Output of a DFT surrogate for known or invented materials (not simulated directly).

| Formula | Symmetry | Case | Method | Remark | Result |
|---|---|---|---|---|---|
| ZnCr2ZrSe6 | Pmc21 | (010) surface, from the bulk band edges | ML-HSE06 | - | valence band maximum below the vacuum level 5.94 eV |
| Hf₂Sc₉Zn₈RhAu₁₆ | P4̄3n, #218 | - | ML-r2SCAN | - | shear modulus 26.4 GPa |
| Al₀.₇₅In₀.₂₅P/GaAs heterojunction, (110) orientation, at the in-plane lattice constant of Al₀.₈₁₂₅Ga₀.₁₈₇₅As | - | - | ML-HSE06 + spin-orbit coupling | this method failed a lab check | valence band offset Ev(In₀.₂₅Al₀.₇₅P) − Ev(GaAs) -0.84 eV |
| BaSrPH | P2₁/c, #14 | - | ML-DD-RSH-CAM with spin-orbit coupling | - | predicted VBM–CBM gap 2.24 eV |
| Tl (0001) in contact with CaTiO₃ (001) | - | - | ML-r²SCAN+rVV10 | this method failed a lab check | ideal work of separation 0.52 J m-2 |
| NaCa2Si3O8(OH) | P-1 | Al on Si's site | ML-r²SCAN with HSE06 band edges | further charges may be stable | (−1/0) defect level above the top of the valence band 1.73 eV |
| SrHfO₃ (010)/Ca₄Sb₂O (001) heterojunction | - | - | ML-r²SCAN+rVV10 with HSE06 band edges | - | valence band offset Ev(SrHfO₃) − Ev(Ca₄Sb₂O) -4.28 eV |
| SrTiO₃ | R3m, #160 | strontium vacancy diffusion, ion charge: 2, path: the easiest | ML-HSE06 on a learned potential's paths | - | E_mig 3.88 eV |
| VNiPtCo | I4̄m2, #119 | - | ML-r2SCAN | - | bulk modulus 223 GPa |
| Sn₃O₅ | Pbca, #61 | - | ML-r2SCAN | - | shear modulus 51 GPa |
| TmAu (111) deposited on Cu₂ZnSnSe₄ (100) | - | - | ML-r²SCAN+rVV10 with HSE06 band edges | this method failed a lab check; 4f levels left out | n-SBH 0.05 eV |
| amorphous Si75Ti19Sr6 oxide | - | - | ML-r2SCAN | a learned potential made the glass | predicted band gap including tail states 3.39 eV |
| Rb2TaNbCu4Te8 | Ama2 | - | ML-r²SCAN and r²SCAN+rVV10 | - | static k value 9.7 |
| Cs₃Ba₂NpSe₆ | C2/m, #12 | - | ML-r²SCAN+rVV10 | - | predicted VBM–CBM gap 0.63 eV |
| SrV2O4 | Pmmn | - | ML-HSE06 | - | electronic part of the relative permittivity (εel) 4.18 |
| YZnCa4 | Pbam | - | ML-r2SCAN | without LO-TO splitting | maximum zone-center phonon frequency (no LO-TO splitting) 191 cm⁻¹ |
| Hf₆Mn₃Cr₃Te₃O₂₈ | P2₁/c, #14 | at a temperature of 300 K | ML-r2SCAN | - | isotope-pure lattice thermal conductivity (LTC) 4.3 W/m·K |
| amorphous SiO2/HfO2 with an oxide layer of 75% U and 25% Mo | - | - | ML-r2SCAN | a learned potential made the glass; this method failed a lab check; the HfO2 is largely crystalline | threshold voltage shift ΔVth -0.253 V |
| Ti3GeC2 | P63/mmc | Ge and Ti on each other's sites, charge: 0 | ML-r2SCAN | - | site-exchange energy for two neighboring atoms 4.88 eV |
| MgTe₀.₆₈₇₅S₀.₃₁₂₅/Hg₀.₅Zn₀.₂₅Mg₀.₂₅Se heterojunction, (001) orientation, at the in-plane lattice constant of MgS₀.₃₁₂₅Te₀.₆₈₇₅ | - | - | ML-HSE06 + spin-orbit coupling | this method failed a lab check | valence band offset Ev(MgS₀.₃₁₂₅Te₀.₆₈₇₅) − Ev(Hg₀.₅Zn₀.₂₅Mg₀.₂₅Se) -0.11 eV |
| Y₆GaSn₂ | P6̄2m, #189 | (303̄2) face | an ML model of the study of adsorption in HSE06 (starting from r²SCAN+rVV10's structures) | - | ΔE_O* (HSE06) -3.66 eV |
| Mn₁₃Si₃ | Pm3̄m, #221 | - | ML-r2SCAN | - | shear modulus 72 GPa |
| NaGd₄S₂O₁₂ | Fdd2, #43 | - | ML-r2SCAN | - | mh* 9.6 mₑ |
| Ca₂MnGeO₆ | P2₁/c, #14 | - | ML-HSE06 | - | electronic part of the relative permittivity (εel) 5.15 |